Estimates for ideal, clean interfaces

With ML-predicted r2SCAN+rVV10, we obtain for Fe(110) on a N-terminated TaN(10−12) (tungsten carbide type) substrate (remark: this method has passed no lab check, and failed one on pairs that react) a work of separation W_sep of 3.15 J/m². With ML-predicted r2SCAN+rVV10, we obtain for Sr(111) on a MnP-type PtSi(011) substrate (remark: this method has passed no lab check, and failed one on pairs that react) a work of separation W_sep of 2.4 J/m². With ML-predicted r2SCAN+rVV10, we obtain for InP(111)A on a hexagonal MoS2(0001) substrate a work of separation W_sep of 0.32 J/m². With ML-predicted r2SCAN+rVV10, we obtain for I4/mmm MoSi2(001) on Fm-3m TbN(100) (remark: this method failed a lab check: work of separation) a work of separation W_sep of 1.86 J/m². Calculations on Au(001) on a fluorite-type PbF2(110) substrate with ML-predicted r2SCAN+rVV10 (remark: this method failed a lab check: a work of adhesion's change between two substrates) yield a work of separation W_sep of 0.57 J/m². With ML-predicted r2SCAN+rVV10, we obtain for Er(10-11) on a Pt(100) substrate a work of separation W_sep of 5.58 J/m². With ML-predicted r2SCAN+rVV10, we obtain for Fm-3m Ir(100) on F-43m GaAs(110) (remark: this method failed a lab check: work of separation) a work of separation W_sep of 3.61 J/m². Calculations on La(111) on a Fe2P-type Pd2Si(0001) substrate with ML-predicted r2SCAN+rVV10 (remark: this method has passed no lab check, and failed one on pairs that react) yield a work of separation W_sep of 3.05 J/m². With ML-predicted r2SCAN+rVV10, we obtain for BaTiF6(10-10) on a La2Hf2O7(110) substrate a work of separation W_sep of 0.73 J/m². With ML-predicted r2SCAN+rVV10, we obtain for Pm-3m ThRh3(110) on Cmcm SrSn(001) a work of separation W_sep of 2.59 J/m². With ML-predicted r2SCAN+rVV10, we obtain for P63/mmc NiAs(10-10) on P6/mmm CoSn(0001) a work of separation W_sep of 2.51 J/m². With ML-predicted r2SCAN+rVV10, we obtain for HfB12(100) on a VIr3(110) substrate a work of separation W_sep of 5.37 J/m².